Output of a DFT surrogate (not simulated directly).

MgCdGa$_4$Te$_7$Se [I2$_1$2$_1$2$_1$, no. 24], evaluated at temperature T = 300 K
functional: ML-r²SCAN+rVV10
median group speed of heat-conducting phonon modes: 1.67 km s⁻¹

Cu$_3$Ni$_3$MnO$_8$ [R-3m, no. 166], evaluated at temperature T = 300 K
functional: ML-r²SCAN+U
median group speed of heat-conducting phonon modes: 3.45 km s⁻¹

Mg(AsF$_6$)F [Cm, no. 8], evaluated at temperature T = 300 K
functional: ML-r²SCAN
median group speed of heat-conducting phonon modes: 2.22 km s⁻¹

double perovskite Sr2MgUO6, T/K = 300
functional: ML-r²SCAN
median group speed of heat-conducting phonon modes: 2.70 km s⁻¹

ordered CdSe$_{0.875}$S$_{0.125}$ [F-43m, no. 216], evaluated at temperature T = 300 K
functional: ML-r²SCAN
median group speed of heat-conducting phonon modes: 1.75 km s⁻¹

ordered Cs$_{0.8}$Rb$_{0.2}$F [I4/m, no. 87], evaluated at temperature T = 300 K
functional: ML-r²SCAN
median group speed of heat-conducting phonon modes: 1.51 km s⁻¹

Ba$_2$CaSe$_2$S$_3$ [I222, no. 23], evaluated at temperature T = 300 K
functional: ML-r²SCAN+rVV10
median group speed of heat-conducting phonon modes: 2.00 km s⁻¹

Sr$_2$MnHfO$_6$ [P2$_1$/c, no. 14], evaluated at temperature T = 300 K
functional: ML-r²SCAN+U
median group speed of heat-conducting phonon modes: 2.97 km s⁻¹